ML-r²SCAN predicts that orthorhombic CaLa6Sc5 (No. 65) (remark: probably metallic, and in good metals electrons carry most of the heat) has a minimum lattice thermal conductivity of 0.414 W/(m K). ML-r²SCAN gives orthorhombic GdBa10Zn2 (No. 69) (remark: probably metallic, and in good metals electrons carry most of the heat) a minimum lattice thermal conductivity of 0.202 W/(m K). ML-r²SCAN predicts that monoclinic La8Rh3Mn2 (No. 12) (remark: probably metallic, and in good metals electrons carry most of the heat) has a minimum lattice thermal conductivity of 0.341 W/(m K). ML-r²SCAN predicts that orthorhombic Ru4As3O4 (No. 38) (remark: probably metallic, and in good metals electrons carry most of the heat) has a minimum lattice thermal conductivity of 1.06 W/(m K). ML-r²SCAN+rVV10 predicts that La4Ga3AsAu4 (I4/m) (remark: probably metallic, and in good metals electrons carry most of the heat) has a minimum lattice thermal conductivity of 0.472 W/(m K). ML-r²SCAN gives tetragonal BaIr2GeP (No. 107) (remark: probably metallic, and in good metals electrons carry most of the heat) a minimum lattice thermal conductivity of 0.646 W/(m K). ML-r²SCAN predicts that orthorhombic Nb2Pd15Se3S5 (No. 26) (remark: probably metallic, and in good metals electrons carry most of the heat) has a minimum lattice thermal conductivity of 0.651 W/(m K). ML-r²SCAN predicts that orthorhombic Er2Os (No. 62) (remark: probably metallic, and in good metals electrons carry most of the heat) has a minimum lattice thermal conductivity of 0.459 W/(m K).